Predictions of a model fitted to DFT for materials that may not exist (not simulated directly)

ML-r2SCAN meta-GGA gives the (100) surface of LuMoN3 (C2/c) a valence band maximum below the vacuum level of 5.4 eV.
ML-r²SCAN+rVV10 gives the (010) surface of Sn4Ge4SeS7 (P21) a valence band maximum below the vacuum level of 5.0 eV.
ML-r2SCAN meta-GGA gives the (011) facet of Mg3GaN3 (P2/m, #10) a valence band maximum below the vacuum level of 3.9 eV.
ML-r²SCAN+U predicts that the (112) surface of SrTeO4 (Cmcm) has a valence band maximum below the vacuum level of 6.9 eV.
ML-r2SCAN meta-GGA gives the (100) facet of Rb2CuNb2O7 (Fmm2, #42) a valence band maximum below the vacuum level of 3.2 eV.
ML-r²SCAN+rVV10 predicts that the (010) facet of Li2HfMg2Nb2O10 (P1, #1) has a valence band maximum below the vacuum level of 6.7 eV.
ML-r²SCAN+U gives the (001) facet of RbKGa2O4 (Pbca, #61) a valence band maximum below the vacuum level of 4.3 eV.
ML-r²SCAN+rVV10 gives the (101) facet of melilite-type Sr2MgGe2O7 a valence band maximum below the vacuum level of 5.7 eV.
ML-r2SCAN meta-GGA predicts that the (001) facet of PtSAs4 (P2_1/c, #14) has a valence band maximum below the vacuum level of 5.2 eV.
ML-r²SCAN+rVV10 gives the (010) facet of TiGeF6 (Cc, #9) a valence band maximum below the vacuum level of 8.8 eV.
ML-r²SCAN+rVV10 predicts that the (100) facet of Ag2SiSe3 (Cmc2_1, #36) has a valence band maximum below the vacuum level of 5.7 eV.
ML-r2SCAN meta-GGA gives the (311) facet of magnesium telluride (MgTe) (F-43m, #216) a valence band maximum below the vacuum level of 5.7 eV.
ML-r2SCAN meta-GGA gives the (10-14) facet of Ca3SnO (R-3m, #166) a valence band maximum below the vacuum level of 2.1 eV.
ML-r²SCAN+rVV10 predicts that the (110) facet of cobalt(II) oxide (CoO) (Pbcm, #57) has a valence band maximum below the vacuum level of 4.6 eV.
ML-r2SCAN meta-GGA gives the (1-10) facet of Nb2N3F (P-1, #2) a valence band maximum below the vacuum level of 6.7 eV.
ML-r²SCAN+rVV10 predicts that the (010) facet of HgCdSe2 (Pna2_1, #33) has a valence band maximum below the vacuum level of 5.8 eV.